Surrogate-model predictions for known or invented materials (not first-principles results):

When yttrium aluminum lanthanum strontium oxynitride glass (Y₀.₄₃Al₀.₃₁La₀.₁₉Sr₀.₀₇O₁.₂₇₆N₀.₁₂₆) is calculated with ML-r²SCAN (remark: a learned potential made the glass), the static dielectric constant is 17.1.

We ran ML-r²SCAN on Ti₀.₆₂Ta₀.₃₃P₀.₀₅O₂.₁₉ glass (remark: a learned potential made the glass) and found that its static dielectric constant is 23.4.

We ran ML-r²SCAN on lutetium aluminum oxynitride glass (Lu₀.₅₈Al₀.₄₂O₁.₂₂₅N₀.₁₈₃) (remark: a learned potential made the glass) and found that its static dielectric constant is 13.3.

We ran ML-r²SCAN on amorphous Hf66Au34 oxide (remark: a learned potential made the glass) and found that its static dielectric constant is 18.8.

We ran ML-r²SCAN on amorphous Ba46Si41Mg13 oxide (remark: a learned potential made the glass) and found that its static dielectric constant is 11.1.

When amorphous Si47Al27Hf26 oxide is calculated with ML-r²SCAN (remark: a learned potential made the glass), the static dielectric constant is 7.6.

We ran ML-r²SCAN on N₀.₄₉P₀.₂₈H₀.₂₃ glass (density 2.109 g/cm³) (remark: a learned potential made the glass) and found that its static dielectric constant is 5.74.

We ran ML-r²SCAN on Zr₀.₈₈Ta₀.₁₂Ox glass (remark: a learned potential made the glass) and found that its static dielectric constant is 23.8.

We ran ML-r²SCAN on Si₀.₆₅Zr₀.₁₈Hf₀.₁₇Ox glass (remark: a learned potential made the glass) and found that its static dielectric constant is 7.25.

When Mg₀.₄Y₀.₃₆Hf₀.₂₄O₁.₄₂ glass is calculated with ML-r²SCAN (remark: a learned potential made the glass), the static dielectric constant is 16.6.

We ran ML-r²SCAN on Nb₀.₄₃Al₀.₃₂Hf₀.₂₅O₂.₀₅ glass (remark: a learned potential made the glass) and found that its static dielectric constant is 16.5.

When Y₀.₄₃Ge₀.₄₁Zr₀.₁₆O₁.₇₈ glass is calculated with ML-r²SCAN (remark: a learned potential made the glass), the static dielectric constant is 14.8.